Machine-learning estimates, not calculations

Task: estimate the estimated r²SCAN+rVV10 result for orthorhombic CaAg(010) covered by α-Ti2Se(100).
Answer: work of interfacial separation 1.54 J/m²